Estimated by a model fitted to DFT

{"compound": "wurtzite AlN", "space_group": "#186", "system": "Y_{Al}–Na_{Al} complex", "method": "ML-estimated hybrid DFT (HSE06)", "remark": "shallow levels aren't counted", "(0/-) CTL above the VBM [eV]": 1.28}
{"compound": "wurtzite GaN", "space_group": "#186", "system": "Sr_{Ga}–Fe_{Ga} complex", "method": "surrogate hybrid DFT (HSE06)", "remark": "shallow levels aren't counted", "(0/-) CTL above the VBM [eV]": 0.92}
{"compound": "HfSiO4", "space_group": "I41/amd", "system": "Cd on Hf's site next to interstitial K", "method": "surrogate hybrid DFT (HSE06)", "remark": "shallow levels aren't counted", "(-/3-) CTL below the CBM [eV]": 0.34}
{"compound": "SiC", "space_group": "#216", "system": "Lu_{i} migration, 3C, 3+ charge state", "method": "ML-estimated hybrid DFT (HSE06)", "migration barrier [eV]": 2.81}
{"compound": "monoclinic ZrO2", "space_group": "#14", "system": "Sr_{Zr}–Li_{Zr} complex", "method": "ML-predicted hybrid DFT (HSE06)", "binding energy of the complex for neutral defects (energy cost of separating the pair) [eV]": 1.6}
{"compound": "beta-Ga2O3", "space_group": "C2/m", "system": "interstitial Ga next to interstitial Ga", "method": "ML-predicted hybrid DFT (HSE06)", "binding energy of the complex for (Ga_{i}-Ga_{i})^{••} from Ga_{i}^{•} + Ga_{i}^{•} (energy cost of separating the pair) [eV]": 0.38}
{"compound": "2H-MoS2", "space_group": "#194", "system": "Sr_{Mo}–Se_{S} complex", "method": "estimated hybrid DFT (HSE06)", "remark": "shallow levels aren't counted", "(-/2-) CTL above the VBM [eV]": 0.74}
{"compound": "zinc-blende CdTe", "space_group": "F-43m", "system": "Br on Te's site next to Ga on Cd's site", "method": "ML-hybrid DFT (HSE06)", "binding energy of the complex for (Br_{Te}-Ga_{Cd})^{×} from Br_{Te}^{•} + Ga_{Cd}^{•} + 2 e⁻ (energy cost of separating the pair) [eV]": -0.04}